Estimates, from a fitted model

For each compound: ML-estimated CTE [10⁻⁶/K]; ML-estimated highest phonon frequency [cm⁻¹]; ML-estimated formation energy [eV/atom]; ML-estimated Debye temperature [K]; ML-estimated thermal conductivity [W/(m K)]
Cu$_{4}$NdB$_{3}$O$_{10}$ 9, 1300, -2.0, 450, 2.81
Li2CdWS4 12, 450, -1.0, 240, 2.98
Al4GeC4 7.4, 860, -0.15, 720, 11.4
Ca<sub>3.74</sub>Lu<sub>0.26</sub>In<sub>3</sub> 21, 200, -0.48, 220, 15.2
Mg<sub>2</sub>Se 19, 270, -0.9, 330, 19.5
NiInZr 11, 240, -0.55, 330, 13.2
SrK<sub>4</sub>B<sub>2</sub>O<sub>6</sub> 20, 1300, -2.5, 330, 1.48
Cr<sub>4</sub>TeO<sub>2</sub> 12, 530, -1.1, 320, 2.69
BrCl 50, 410, -0.12, 130, 1.24
HfZn13 20, 240, -0.15, 320, 37.3
Y<sub>2</sub>Mo<sub>0.94</sub>W<sub>0.06</sub>O<sub>6</sub> 9, 880, -3.1, 430, 3.12
Ga<sub>2</sub>BaSiSe<sub>6</sub> 11, 450, -1.1, 220, 0.65
TaTiSmS<sub>6</sub> 13, 400, -1.6, 280, 1.48
IrMnO<sub>4</sub> 4.8, 760, -1.3, 510, 16.3
Co<sub>1.2</sub>Ti<sub>0.05</sub>Ge (space group P2<sub>1</sub>3) 12, 340, -0.22, 420, 2.52
Ti<sub>5.024</sub>Si<sub>0.504</sub>Ge<sub>2.016</sub>Al<sub>0.456</sub> 11, 430, -0.68, 470, 6.9
Nb<sub>4</sub>GeTe<sub>4</sub> 12, 270, -0.53, 230, 1.21
NiSiGd 12, 330, -0.8, 290, 9.3
Ba6Ca3Eu2Ag8As10 16, 210, -0.9, 210, 1.09
PtInSe 10, 240, -0.56, 240, 3.39
Y<sub>0.778</sub>Lu<sub>0.2059</sub>Dy<sub>0.0131</sub>Pr<sub>0.003</sub>VO<sub>4</sub> 4.6, 900, -3.2, 450, 7.2
Mg<sub>0.89</sub>Pb<sub>0.11</sub> 24, 270, -0.08, 290, 27.9
Be<sub>2</sub>GeS<sub>4</sub> 8, 600, -0.9, 450, 7.1
Cs2RuS3 26, 470, -1.0, 150, 1.04
GaHSe<sub>2</sub> 11, 1500, -0.52, 230, 3.70
Tb<sub>0.3</sub>Lu<sub>1.7</sub>C<sub>3.025</sub> 9, 1300, -0.43, 420, 10.6
CuGeN<sub>2</sub> 6.5, 770, 0.08, 500, 22.6
Hg<sub>3</sub>SbF<sub>9</sub> 24, 510, -1.8, 170, 0.57
Pb<sub>0.1</sub>Cd<sub>0.9</sub>F<sub>2</sub> 20, 370, -2.4, 300, 1.95
IrGaY<sub>3</sub> 12, 200, -0.70, 230, 1.88
Cu2C 13, 740, 0.46, 400, 25.9
Be3Ga2Si6S18 7.8, 700, -0.9, 370, 2.49